Within ML-r2SCAN+rVV10, tetragonal Ga1 Rb1 Te2 (I4/mcm) is found to have a VB1–VB2 splitting of 0.002 eV.
Se9H4Ag2As2O3 (C2/c) was studied in ML-r2SCAN+rVV10, where its VB1–VB2 splitting equals 0.004 eV.
Within ML-r2SCAN+rVV10, orthorhombic B7 H7 N1 S4 (Pna2₁) is found to have a VB1–VB2 splitting of 0.001 eV.
Within ML-r2SCAN+rVV10, KCuMgSe2 (Cmme) is found to have a VB1–VB2 splitting of 0.187 eV.
Within ML-DFT (r2SCAN), ZnBe2Te3 (Fdd2) is found to have a VB1–VB2 splitting of 0.003 eV.
Within ML-DFT (r2SCAN), tetragonal Be1 N4 Ti2 Zn1 (I-4) is found to have a VB1–VB2 splitting of 0.150 eV.
Within ML-DFT (r2SCAN), triclinic Ba1 Co2 Cu10 O9 (P-1) is found to have a VB1–VB2 splitting of 0.009 eV.
Within ML-r2SCAN+rVV10, monoclinic Bi2 Mg2 O6 Sr1 (C2) is found to have a VB1–VB2 splitting of 0.215 eV.